Estimated by a model fitted to DFT

Calculations on a Pmn2_1 TaIrTe4(001)/F-43m GaAs(100) stack with ML-estimated r²SCAN+rVV10 (remark: this method failed a lab check: work of separation) yield a work of interfacial separation of 0.45 J m-2.
Calculations on a C2/m Nb2Se(001)/Pm-3m CoAl(111) stack with ML-estimated r²SCAN+rVV10 yield a work of interfacial separation of 2.51 J m-2.
Calculations on a Ni(001)/HfSiO4(100) stack with ML-estimated r²SCAN+rVV10 (remark: this method failed a lab check: a work of adhesion's change between two substrates) yield a work of separation (WoS) of 1.26 J m-2.
Calculations on a Pm-3m AuZn(110)/R-3m CuInO2(01-12) stack with ML-estimated r²SCAN+rVV10 (remark: this method failed a lab check: work of separation) yield a work of interfacial separation of 1.2 J m-2.
With ML-estimated r²SCAN+rVV10, we obtain for a P4_132 Ta3Al2C(110)/P-4m2 Ga2AsP(112) [zincblende (110)] stack (remark: this method failed a lab check: work of separation) a work of interfacial separation of 2.26 J m-2.
With ML-estimated r²SCAN+rVV10, we obtain for Pbcn W2C(010) on Fm-3m TaN(100) a work of interfacial separation of 4.06 J m-2.
With ML-estimated r²SCAN+rVV10, we obtain for a NiAl(110)/LiF(110) stack (remark: this method failed a lab check: a work of adhesion's change between two substrates) a work of separation (WoS) of 0.66 J m-2.
Calculations on R-3m NaRhO2(10-14) on Fm-3m PbTe(100) with ML-estimated r²SCAN+rVV10 yield a work of interfacial separation of 0.78 J m-2.
Calculations on P63/mmc Zr2InN(0001) on Pm-3m BaSnO3(100) with ML-estimated r²SCAN+rVV10 (remark: this method failed a lab check: work of separation) yield a work of interfacial separation of 4.24 J m-2.
With ML-estimated r²SCAN+rVV10, we obtain for a Fm-3m Rh(100)/P6_3/mmc Nb4AlC3(0001) stack a work of interfacial separation of 6.15 J m-2.
With ML-estimated r²SCAN+rVV10, we obtain for P-3m1 TiSe2(0001) on Pm-3m KMnF3(111) (remark: this method failed a lab check: work of separation) a work of interfacial separation of 0.3 J m-2.
Calculations on a P6/mmm LaGa2(0001)/P-3m1 Ni2In3(0001) stack with ML-estimated r²SCAN+rVV10 yield a work of interfacial separation of 2.6 J m-2.
Calculations on a Fd-3m CoAl2O4(111)/Pmc2_1 InGaN2(010) [wurtzite (10-10)] stack with ML-estimated r²SCAN+rVV10 yield a work of interfacial separation of 1.69 J m-2.
Calculations on P4/mmm Ba2Nb5O9(001) on P4/nmm PrOCl(001) with ML-estimated r²SCAN+rVV10 (remark: this method failed a lab check: work of separation) yield a work of interfacial separation of 0.76 J m-2.
Calculations on a Fdd2 Y3Ge5(011)/Pmc2_1 AlInN2(100) [wurtzite (11-20)] stack with ML-estimated r²SCAN+rVV10 (remark: this method failed a lab check: work of separation) yield a work of interfacial separation of 2.25 J m-2.
Calculations on a P4/mbm Nb3Si2(111)/Cmcm CaAg(001) stack with ML-estimated r²SCAN+rVV10 yield a work of interfacial separation of 2.04 J m-2.
With ML-estimated r²SCAN+rVV10, we obtain for a F-43m AlSb(100)/Fm-3m CaS(100) stack a work of interfacial separation of 0.54 J m-2.
With ML-estimated r²SCAN+rVV10, we obtain for a RuAl(110)/ZrSi2(001) stack (remark: this method has passed no lab check, and failed one on pairs that react) a work of separation (WoS) of 3.72 J m-2.
With ML-estimated r²SCAN+rVV10, we obtain for a Fm-3m Co2FeAl(110)/P-3m1 Ba3MgNb2O9(10-12) stack (remark: this method failed a lab check: work of separation) a work of interfacial separation of 1.35 J m-2.
With ML-estimated r²SCAN+rVV10, we obtain for I4/mmm Gd2BiO2(001) on Pa-3 PtP2(100) (remark: this method failed a lab check: work of separation) a work of interfacial separation of 2.76 J m-2.
With ML-estimated r²SCAN+rVV10, we obtain for R-3m Bi(0001) on P4/mmm CoPt(101) a work of interfacial separation of 1.35 J m-2.
Calculations on P21/c MoO2(010) on P63/mmc SrIn2P2(0001) with ML-estimated r²SCAN+rVV10 (remark: this method failed a lab check: work of separation) yield a work of interfacial separation of 1.46 J m-2.
With ML-estimated r²SCAN+rVV10, we obtain for P-3m1 HfSe2(0001) on Fm-3m Rb2Se(111) a work of interfacial separation of 0.25 J m-2.
With ML-estimated r²SCAN+rVV10, we obtain for C2/m NbSb2(20-1) on Pm-3m HfRu(100) a work of interfacial separation of 3.09 J m-2.
Calculations on a Fm-3m Ir2P(110)/F-43m GaP(110) stack with ML-estimated r²SCAN+rVV10 (remark: this method failed a lab check: work of separation) yield a work of interfacial separation of 2.59 J m-2.
Calculations on a P6_3/m Nb3Se4(11-20)/P6/mmm NbAu2(10-10) stack with ML-estimated r²SCAN+rVV10 yield a work of interfacial separation of 2.36 J m-2.
With ML-estimated r²SCAN+rVV10, we obtain for Fm-3m Ir(111) on I-42d SiO2(001) (remark: this method failed a lab check: work of separation) a work of interfacial separation of 1.81 J m-2.
With ML-estimated r²SCAN+rVV10, we obtain for P63/mmc Tm(10-11) on P42/nmc ZrO2(101) (remark: this method failed a lab check: work of separation) a work of interfacial separation of 2.47 J m-2.
Calculations on P63/mmc Ru(0001) on R-3m LiCoO2(0001) with ML-estimated r²SCAN+rVV10 (remark: this method failed a lab check: work of separation) yield a work of interfacial separation of 0.99 J m-2.
With ML-estimated r²SCAN+rVV10, we obtain for an Im-3m W(111)/Im-3m K(110) stack a work of interfacial separation of 1.16 J m-2.
With ML-estimated r²SCAN+rVV10, we obtain for P63/mmc Ti3SiC2(0001) on Pm-3m LaB6(111) a work of interfacial separation of 3.9 J m-2.
With ML-estimated r²SCAN+rVV10, we obtain for an I4_1md NbAs(001)/P6/mmm YCo5(0001) stack a work of interfacial separation of 4.03 J m-2.